Estimates, from a fitted model

# ML-estimated elastic constant C12 [gigapascals]; ML-estimated volume per atom V₀ [Å³]; ML-estimated coefficient of thermal conductivity [W/(m K)]; ML-estimated bulk modulus [GPa]; ML-estimated highest phonon frequency [cm-1]
LaCr7Si5 is 59, 14.4, 5.2, 140, 450
CdIn3 is 36.0, 25, 70, 42, 113
GaN0.99S0.01 is 135, 11.5, 118, 200, 692
Cu0.92Au0.08 is 122, 12.2, 240, 150, 248
Fe5P3ClO12 is 68, 12.1, 2.62, 100, 1158
Ag0.98B0.02 is 90, 17.0, 268, 110, 217
CuNiF4 is 76, 11.1, 4.12, 90, 582
Cu0.9977Ge0.0023 (Fm-3m) is 125, 11.7, 395, 140, 246
MnCrFe is 90, 12.0, 6.9, 150, 323
KZrBrCl4 is 8.9, 30, 0.78, 12, 353
Gd1.8Sr0.2CuO4 is 118, 12.6, 4.13, 150, 594
Cs6Br4O is 8.7, 42, 0.480, 15, 217
Zn0.74Fe0.1728Sc0.0072Mg0.08Al2O4 is 170, 9.6, 7.6, 210, 806
NaKCl2 is 10.7, 26, 3.85, 21, 184
Sr2RuS4 is 48.4, 23, 1.28, 64, 411
NaPb3Cl13 is 11.1, 30, 0.54, 15, 357
ReGe1.6Si0.4 is 115, 14.6, 15.2, 190, 362
Fe2.925Ca0.081Mg0.069Al1.9Si2.04Ge0.96O12 is 112, 9.8, 3.50, 180, 993
MoFeW is 185, 14.2, 14.6, 290, 333
Zn2WO4 (Fd-3m) is 118, 11.4, 3.51, 140, 752
Nb0.7Mo0.3 is 146, 17.2, 66, 200, 260
GaAu3 is 120, 16.5, 28.1, 130, 155
Sm0.92Ca0.08I3 is 11.3, 39, 0.51, 19, 155
Yb2Hf2O7 is 99, 12.5, 2.67, 190, 751